Ag3Zn2SbO6 (space group C2/c) was studied in ML-HSE06 hybrid DFT, where its ε_inf equals 4.65.
SrMo(PO4)2 (space group P-1) was studied in ML-HSE06 hybrid DFT, where its ε_inf equals 3.17.
Ni3NbO6 (space group Pbcn) was studied in ML-HSE06, on the structure from r2SCANh, where its ε∞ (HSE06) equals 6.02.
GdAuS2 (space group R-3m) was studied in ML-r2SCAN meta-GGA, where its electronic contribution to the dielectric constant from r2SCAN equals 5.74.
Ba4Nb2O9 (space group P-6) was studied in ML-r2SCAN meta-GGA, where its electronic contribution to the dielectric constant from r2SCAN equals 3.80.
Within ML-HSE06 hybrid DFT, Cs4Nb4V3Mo3S8O44 (space group P-3) is found to have an ε_inf of 3.26.
Within ML-HSE06 hybrid DFT, AlCr4NiPb8S19 (space group F-43m) is found to have an ε_inf of 9.5.
Within ML-r2SCAN+U and HSE06, KMn2F7 (space group P42/mcm) is found to have an ε_inf of 2.42.
Within ML-r2SCAN meta-GGA, Bi2OF4 (space group C2/c) is found to have an ε_inf of 3.76.
Sr3Ga3As5 (space group P-1) was studied in ML-r2SCAN meta-GGA, where its ε_inf equals 9.7.
PbGa2O5 (space group P2) was studied in ML-HSE06, on the structure from r2SCAN, where its ε_inf equals 4.50.
Pr2Nb2Pd3O12 (space group P-1) was studied in ML-r2SCAN meta-GGA, where its electronic contribution to the dielectric constant from r2SCAN equals 7.90.
Within ML-HSE06 hybrid DFT, Be5ZnN4 (space group Pmmn) is found to have an ε_inf of 4.69.
Be2InSbO6 (space group R3) was studied in ML-r2SCAN meta-GGA, where its ε_inf equals 3.77.
TbBiSe3 (space group R3m) was studied in ML-HSE06 hybrid DFT, where its ε_inf equals 9.5.
Within ML-r2SCAN meta-GGA, Ba5Fe6S14 (space group Cmc21) is found to have an ε_inf of 6.58.
Within ML-r2SCAN meta-GGA, Li4Al2SbTe2I3 (space group P-4m2) is found to have an electronic contribution to the dielectric constant from r2SCAN of 4.75.
Within ML-r2SCAN and r2SCAN+rVV10, KGdMnSe3 (space group Cmcm) is found to have an ε_inf of 5.20.
SrPaO2N (space group I4/mcm) was studied in ML-r2SCANh, where its ε_inf equals 4.94.
Within ML-HSE06, on the structure from r2SCAN+rVV10, AgSbSe2 (space group C2/c) is found to have an ε∞ (HSE06) of 11.6.
Tb4Y6Te15 (space group C2/m) was studied in ML-r2SCAN meta-GGA, where its electronic contribution to the dielectric constant from r2SCAN equals 8.01.
Ba3CaAl2SnO8 (space group P21) was studied in ML-HSE06 hybrid DFT, where its ε_inf equals 3.52.
Within ML-r2SCAN meta-GGA, LiNb3O8 (space group C2/c) is found to have an electronic contribution to the dielectric constant from r2SCAN of 5.13.
GeTe (space group Pnma) was studied in ML-r2SCAN meta-GGA, where its electronic contribution to the dielectric constant from r2SCAN equals 18.2.